Calculated results with some random noise added

Formula; Symmetry; System; Theory; Remark; Result
cubic Y2O3; -; vacancy–Al complex (V_O–Al_Y); approximate HSE06 hybrid DFT; -; binding energy of the complex (Al_Y′ + V_O′ ⇌ (Al_Y–V_O)′′, energy released on pairing) 0.31 eV
rutile SnO2; P42/mnm; Ga on Sn's site next to Sb on Sn's site; approximate HSE06 hybrid DFT; -; binding energy of the complex (Ga_Sn• + Sb_Sn• ⇌ (Ga_Sn–Sb_Sn)••, energy released on pairing) 0.18 eV
monoclinic HfO2; -; S–Ba complex (S_O–Ba_Hf); approximate HSE06 hybrid DFT; -; (2+/0) defect level above the top of the valence band 2.57 eV
wurtzite GaN; -; Ge_i migration, q=+2; approximate r2SCAN meta-GGA; -; migration barrier in the (0 0 1) plane 0.62 eV
HfSiO4; I41/amd; silicon–oxygen divacancy (V_Si–V_O); approximate HSE06 hybrid DFT; "v_O–v_Si can rearrange into a lower defect; v_Si(-4) may not be converged; v_Si can rearrange into a lower defect"; binding energy of the complex (V_O•• + V_Si′′′′ ⇌ (V_O–V_Si)′′, energy released on pairing) 5.7 eV
wurtzite AlN; P63mc; Ga on Al's site next to interstitial N; approximate HSE06 hybrid DFT; -; binding energy of the complex (Ga_Al× + N_i× ⇌ (Ga_Al–N_i)×, energy released on pairing) -0.41 eV
wurtzite BeO; -; F_i migration, q=-1; approximate r2SCAN meta-GGA; -; migration barrier in the (0 0 1) plane 0.01 eV
4H-SiC; P63mc; Ge on Si's site next to interstitial C; approximate HSE06 hybrid DFT; -; binding energy of the complex (Fermi energy at mid-gap, energy released on pairing) -0.39 eV
rutile TiO2; P42/mnm; vacancy–Nb complex (V_Ti–Nb_Ti); approximate HSE06 hybrid DFT; "sensitive to the host's soft mode; the host may rearrange around Nb_Ti–v_Ti(0); the host may rearrange around v_Ti(0)"; binding energy of the complex (neutral pair from neutral constituents, energy released on pairing) 1.86 eV
corundum (Al2O3); -; H–vacancy complex (H_i–V_O); approximate HSE06 hybrid DFT; -; binding energy of the complex (V_O′′ + H_i′ ⇌ (V_O–H_i)′′′, energy released on pairing) 0.99 eV
diamond-cubic Ge; -; Li–Sn complex (Li_i–Sn_Ge); approximate HSE06 hybrid DFT; -; binding energy of the complex (Fermi energy at the valence band edge, energy released on pairing) 0.25 eV
zinc-blende GaP; -; Hf_i migration, q=+4; approximate r2SCAN meta-GGA; -; E_mig for 3D diffusion 2.1 eV
2H-WSe2; -; vacancy–N complex (V_Se–N_Se); approximate HSE06 hybrid DFT; -; binding energy of the complex (neutral pair from neutral constituents, energy released on pairing) 0.67 eV
zinc-blende GaAs; F-43m; H–vacancy complex (H_i–V_Ga); approximate HSE06 hybrid DFT; v_Ga–H_i can rearrange into a lower defect; (−/2−) defect level above the top of the valence band 0.51 eV
MoS2; P63/mmc; Zr migration by the interstitial mechanism, bulk 2H, charge +2, unpaired electrons: 2; approximate r2SCAN meta-GGA; "r2SCAN's barrier changed by -0.22 eV from the smaller supercell to the larger, so it may not be converged in the cell's size; The lowest form's or the saddle's largest moves, in the smaller cell and then in HSE06, add up to over 0.8 Å, so HSE06's value is less sure"; migration barrier in the (0 0 1) plane 1.24 eV
beta-Ga2O3; C2/m; C on O's site next to Zn on Ga's site; approximate HSE06 hybrid DFT; -; (0/−) defect level above the top of the valence band 2.29 eV
bcc W; -; vacancy-mediated Au diffusion on the W sublattice; approximate r2SCAN meta-GGA; -; E_mig for 3D diffusion 1.78 eV
Si2N2O; Cmc21; Sn migration by the interstitial mechanism, orthorhombic, charge 0; approximate r2SCAN meta-GGA; -; barrier to migration in the [0 0 1] direction 0.94 eV
hexagonal La2O3; P-3m1; Si–Ge complex (Si_La–Ge_La); approximate HSE06 hybrid DFT; "some electrons of Ge_La–Si_La(-4) may be the host's own; Ge_La–Si_La(-4) may not be converged; the host may rearrange around Ge_La–Si_La(-4)"; (2−/4−) defect level above the top of the valence band 5.33 eV
fluorite CaF2; -; H–Na complex (H_i–Na_Ca); approximate HSE06 hybrid DFT; -; (0/2−) defect level above the top of the valence band 6.97 eV
cubic diamond (C); -; Mg substitutional; approximate HSE06 hybrid DFT; -; (−/2−) defect level below the bottom of the conduction band 2.3 eV
HfZrO4; Pc; Sr on Hf's site next to Ta on Hf's site, an ordered alloy; approximate HSE06 hybrid DFT; -; (−/2−) defect level below the bottom of the conduction band 0.58 eV
rhombohedral LaAlO3; R-3c; Ca on La's site next to Hf on Al's site; approximate HSE06 hybrid DFT; -; binding energy of the complex (Ca_La× + Hf_Al• ⇌ (Ca_La–Hf_Al)•, energy released on pairing) 0.2 eV
fcc Rh; -; vacancy-mediated Pt diffusion on the Rh sublattice; approximate r2SCAN meta-GGA; -; E_mig for 3D diffusion 2.04 eV
monoclinic ZrO2; P21/c; Mg on Zr's site next to Ta on Zr's site; approximate HSE06 hybrid DFT; -; binding energy of the complex (Mg_Zr′′ + Ta_Zr× ⇌ (Mg_Zr–Ta_Zr)′′, energy released on pairing) -0.07 eV
InGaZnO4; P2/m; W–F complex (W_In–F_O), ordered alloy phase; approximate HSE06 hybrid DFT; "F_O–W_In(+4) may not be converged; W_In(+3) may not be converged"; binding energy of the complex (Fermi energy at mid-gap, energy released on pairing) -0.96 eV
α-quartz SiO2; P3221; Al on Si's site next to Mg on Si's site; approximate HSE06 hybrid DFT; the host may rearrange around Mg_Si(0); binding energy of the complex (Al_Si′ + Mg_Si× ⇌ (Al_Si–Mg_Si)′, energy released on pairing) 0.84 eV
tetragonal SrTiO3; I4/mcm; Mg–F complex (Mg_Ti–F_O); approximate HSE06 hybrid DFT; "sensitive to the host's soft mode; the perfect host can distort, which the reference lacks; the host may rearrange around Mg_Ti(0)"; binding energy of the complex (neutral pair from neutral constituents, energy released on pairing) 2.23 eV
Si-I; -; Na–Au complex (Na_i–Au_Si); approximate HSE06 hybrid DFT; -; binding energy of the complex (Fermi energy at the valence band edge, energy released on pairing) 0.11 eV
zincite (ZnO); -; S–F complex (S_O–F_O); approximate HSE06 hybrid DFT; -; binding energy of the complex (Fermi energy at the conduction band edge, energy released on pairing) -0.14 eV
β-Si3N4; -; P–P complex (P_Si–P_Si); approximate HSE06 hybrid DFT; -; binding energy of the complex (neutral pair from neutral constituents, energy released on pairing) 2.77 eV
bixbyite Sc2O3; -; Ag_i migration, q=+1; approximate r2SCAN meta-GGA; -; E_mig for 3D diffusion 1.31 eV